Surrogate-model predictions

| Formula | Case | Functional | Binding energy (attraction positive) for Fe_i(+2) + Li_i(+1) → Fe_i–Li_i(+3) [eV] |
|---|---|---|---|
| alpha-Al2O3 | extra Fe atom between lattice sites in the first coordination shell of an interstitial Li atom | surrogate HSE06 | -0.55 |